Estimates for ideal, clean interfaces

formula  functional  separation work [J/m^2]
Pt3Ge2 (001)/aluminum (111)  surrogate r2SCAN+rVV10  2.23
NbRu (101)/TaNi2 (110)  surrogate r2SCAN+rVV10  4.74